A fitted model's guesses for known or invented materials.

With ML-r²SCAN+rVV10, we obtain for the (10-12) Hg3SnTe2F6 surface (P-3m1) a surface energy of 0.36 J/m2.
With ML-r2SCAN, we obtain for the (101) Ca3Ir4Ga7 surface (C2/m) a surface energy of 1.13 J/m2.
Calculations on the (01-12) Nb2HfC2 surface (R-3m) with ML-PBEsol yield a surface energy of 2.81 J/m2.
Calculations on the (10-10) diiron boride surface (P6_3/mmc) with ML-r2SCAN yield a surface energy of 2.65 J/m2.
Calculations on the (010) Mg3CdV2F12 surface (Cmm2) with ML-r²SCAN+U yield a surface energy of 0.74 J/m2.
With ML-r2SCAN, we obtain for the (0001) surface of Mg3Pt2Sn2 (P63/mmc) a surface energy of 0.79 J/m2.
Calculations on the (110) surface of NaFeO2 (Pnma) with ML-r2SCAN yield a surface energy of 0.94 J/m2.
Calculations on the (001) Th4Mg3Si2 surface (Amm2) with ML-r2SCAN yield a surface energy of 0.94 J/m2.